Rough figures, taken from calculations and perturbed at random

{"formula": "ZrSiO4", "case": "interstitially diffusing Mn in the 0 charge state, zircon-type, unpaired electrons: 3", "xc": "approximate HSE06", "kinetic barrier to long-range diffusion (along [0 0 1]) [eV]": 0.28}
{"formula": "rutile SnO2", "case": "interstitially diffusing Mn with charge +2, unpaired electrons: 5", "xc": "approximate HSE06", "kinetic barrier to long-range diffusion (along [0 0 1]) [eV]": 0.1}
{"formula": "monoclinic HfO2", "sg": "P21/c", "case": "nearest-neighbor pair of a Zr_Hf substitution and W on the Hf site", "xc": "approximate HSE06", "binding energy (Fermi level at the host's own trapped hole's level) [eV]": -0.31}
{"formula": "Si-I", "case": "Au_Si-Sb_Si complex", "xc": "approximate HSE06", "remark": "at or just beyond a band edge in HSE06", "position of the -1/-2 level above the VBM [eV]": 1.11}
{"formula": "wurtzite GaN", "sg": "P63mc", "case": "nearest-neighbour configuration of In occupying one Ga site and Sn at a site normally held by Ga", "xc": "approximate HSE06", "binding energy (positive if they attract) (between neutral defects) [eV]": 0.06}
{"formula": "Hf0.5Zr0.5O2 in hafnia's polar orthorhombic form, with Hf and Zr in alternate (001) planes", "case": "nearest-neighbor pair of a Ta_Hf substitution and nitrogen in place of one oxygen atom", "xc": "approximate HSE06", "transition level above valence band (+4/+3) [eV]": 1.83}
{"formula": "3C-SiC", "case": "P_Si-V_C pair", "xc": "approximate HSE06", "+2/+1 ionization level above the VBM [eV]": 1.04}
{"formula": "germanium", "case": "Ge-site O with an adjacent Ge vacancy [0]", "xc": "approximate HSE06", "remark": "At the lowest form or the saddle a carrier is only weakly bound, and spreads over much of the supercell", "migration barrier (in all three dimensions) [eV]": 1.21}